Machine-learning estimates, not calculations

ML-predicted HSE06 run on 4H-silicon carbide, Be_Si–Mg_C complex finished: pair binding energy (isolated defects minus complex) for (Be_Si–Mg_C)²⁺ formed from Be_Si⁰ + Mg_C²⁺ = 3.58 eV
surrogate HSE06 run on HfO2 (Pca21), As on O's site next to a vacancy of Hf finished: pair binding energy (isolated defects minus complex) for (As_O–V_Hf)⁻ formed from As_O³⁺ + V_Hf⁴⁻ = 5.04 eV